Surrogate-model predictions

We ran estimated HSE06 on a complex of a cobalt atom at an interstitial site and an extra, interstitial fluorine atom in diamond cubic Si (space group Fd-3m) and found that its binding energy in the neutral charge state is 1.57 eV.
We ran estimated r2SCAN on interstitial Sb in charge state 0 in ZrSiO4 (zircon-type) and found that its migration barrier is 0.45 eV.
When the Ba_Si-F_O complex in α-quartz SiO2 (space group P3221) is calculated with ML-estimated HSE06 (remark: shallow levels aren't counted), the transition level for +2/+1 relative to the VBM is 0.45 eV.
We ran ML-predicted HSE06 on one Ga atom in place of a host Al atom immediately neighbouring one Sn atom in place of a host Al atom in α-Al2O3 (remark: shallow levels aren't counted) and found that its transition level above valence band (+1/-1) is 5.77 eV.